Estimates for ideal, clean interfaces

formula  functional  remark  work of separation W_sep [J m-2]
MoO2 (10-1) (P21/c)/Mo5Ge3 (110) (I4/mcm) interface  ML-predicted r²SCAN+rVV10  -  2.57
YH2 (111) (Fm-3m)/GaN (0001)B (P63mc) interface  ML-predicted r²SCAN+rVV10  this method failed a lab check: work of separation  2.33
SrIn2P2 (0001) (P63/mmc)/K2Se (111) (Fm-3m) interface  ML-predicted r²SCAN+rVV10  -  0.43
Nb (100) (Im-3m)/Zr2Si (001) (I4/mcm) interface  ML-predicted r²SCAN+rVV10  -  4.7
Be (10-11) (P63/mmc)/Cu (111) (Fm-3m) interface  ML-predicted r²SCAN+rVV10  -  3.81
P4/mmm CoPt(001) on P-421m BaS3(101)  ML-predicted r²SCAN+rVV10  this method failed a lab check: work of separation  3
HfSe3 (001) (P21/m)/Rb3AuO (110) (Pm-3m) interface  ML-predicted r²SCAN+rVV10  -  0.4
SrZnO2 (100) (Pnma)/TiS2 (0001) (P-3m1) interface  ML-predicted r²SCAN+rVV10  -  0.42